Surrogate-model predictions

[ML-predicted r²SCAN+rVV10] Ba5Nb4O15 (0001) on top of Ca2SnO4 (010): ideal work of separation (W_sep) = 1.01 J/m^2
[ML-predicted r²SCAN+rVV10] Pb (001) bonded to Ca-terminated CaZrO3 (010) (remark: this method failed a lab check: a work of adhesion's change between two substrates): separation work = 0.55 J/m^2
[ML-predicted r²SCAN+rVV10] BaF2 (111) on top of Ba3V2O8 (0001): ideal work of separation (W_sep) = 0.34 J/m^2
[ML-predicted r²SCAN+rVV10] Cu (111) on top of CaMoO4 (001) (remark: this method failed a lab check: work of separation): ideal work of separation (W_sep) = 0.62 J/m^2
[ML-predicted r²SCAN+rVV10] perovskite CaSnO3 (100) on top of TiO2 (101) [P42/mnm]: ideal work of separation (W_sep) = 1.24 J/m^2
[ML-predicted r²SCAN+rVV10] LiCoO2 (10-14) on top of ThOS (001): ideal work of separation (W_sep) = 0.59 J/m^2
[ML-predicted r²SCAN+rVV10] Ni2Ge (100) on top of ZrPtGe (001): ideal work of separation (W_sep) = 3.17 J/m^2
[ML-predicted r²SCAN+rVV10] Pb (111) bonded to TaN-terminated Ta2N (−12−11) (remark: this method has passed no lab check, and failed one on pairs that react): separation work = 1.91 J/m^2